Learned estimates of DFT results (not simulated directly):

Calculations on tetragonal CuBSe$_2$(101) covered by rhombohedral NaYS$_2$(10-14) with ML-r²SCAN+rVV10 yield an interface dipole of -1.12 eV. With ML-r²SCAN+rVV10, we obtain for rhombohedral LiTaO$_3$(11-20) covered by ilmenite-type CaSnO$_3$(01-12) an interface dipole of -1.52 eV. Calculations on cubic SrTiO$_3$(100) covered by hexagonal Ti$_2$AlC(0001) with ML-r²SCAN+rVV10 yield an interface dipole of 0.92 eV. With ML-r²SCAN+rVV10, we obtain for rhombohedral Sb$_2$TeSe$_2$(0001) covered by hexagonal Mg(10-11) an interface dipole of -0.37 eV. Calculations on tetragonal Si$_3$Ge(110) [diamond structure (100)] covered by tetragonal Sr$_4$As$_2$O(001) with ML-r²SCAN+rVV10 yield an interface dipole of -2.01 eV. Calculations on TiO$_2$(101) [I4$_1$/amd] covered by rhombohedral NaLuS$_2$(10-14) with ML-r²SCAN+rVV10 yield an interface dipole of -0.54 eV. With ML-r²SCAN+rVV10, we obtain for cubic CaSe(100) covered by tetragonal Sm$_2$O$_2$Te(102) an interface dipole of -0.30 eV. With ML-r²SCAN+rVV10, we obtain for orthorhombic Rb$_2$S$_5$(001) covered by fcc Au(100) an interface dipole of 1.68 eV. Calculations on cubic BeS(110) covered by orthorhombic Sr$_2$In$_2$O$_5$(100) with ML-r²SCAN+rVV10 yield an interface dipole of -0.70 eV. With ML-r²SCAN+rVV10, we obtain for trigonal CaCd$_2$P$_2$(10-11) covered by hexagonal HfB$_2$(10-11) an interface dipole of 0.95 eV. With ML-r²SCAN+rVV10, we obtain for c-BN(111)A covered by fcc Ag(100), fit 2 an interface dipole of 0.17 eV. Calculations on P-4m2 AlInP2(100) [zincblende (110)] on Fdd2 Ba3P4(110) with ML-r²SCAN+rVV10 yield an interface dipole of 1.80 eV. Calculations on R-3m NaN3(01-12) on I41/amd NbBO4(110) with ML-r²SCAN+rVV10 yield an interface dipole of -2.09 eV. With ML-r²SCAN+rVV10, we obtain for wurtz-stannite Cu$_2$CdSiS$_4$(110) covered by orthorhombic Sr$_2$In$_2$O$_5$(100) an interface dipole of 0.11 eV. With ML-r²SCAN+rVV10, we obtain for Fm-3m BaO(100) on P-3m1 CaMg2N2(0001) an interface dipole of -1.58 eV. Calculations on hexagonal CdSe(10-10) covered by trigonal Hf$_2$N$_2$S(0001) with ML-r²SCAN+rVV10 yield an interface dipole of -0.27 eV. With ML-r²SCAN+rVV10, we obtain for P-3m1 MgCl2(0001) on Pnma CaZrO3(010) an interface dipole of -0.43 eV. Calculations on orthorhombic NdRhO$_3$(100) covered by rhombohedral Bi(01-12) with ML-r²SCAN+rVV10 yield an interface dipole of -0.31 eV. Calculations on orthorhombic Na$_2$PtO$_2$(010) covered by cubic MgAl$_2$O$_4$(111) with ML-r²SCAN+rVV10 yield an interface dipole of -0.92 eV. Calculations on trigonal CaMg$_2$Bi$_2$(0001) covered by rock-salt ThP(100) with ML-r²SCAN+rVV10 yield an interface dipole of -0.37 eV. Calculations on P63/mmc Ti2AlN(0001) on I41/amd ThSiO4(110) with ML-r²SCAN+rVV10 yield an interface dipole of 1.50 eV. Calculations on tetragonal CuGaS$_2$(110) covered by monoclinic Cu$_2$GeSe$_3$(010) with ML-r²SCAN+rVV10 yield an interface dipole of -0.05 eV. Calculations on Pm-3m ErMg(100) on P63/mmc MoS2(0001) with ML-r²SCAN+rVV10 yield an interface dipole of -1.74 eV. Calculations on cubic ZrO$_2$(111) covered by cubic Xe(100) with ML-r²SCAN+rVV10 yield an interface dipole of -0.20 eV.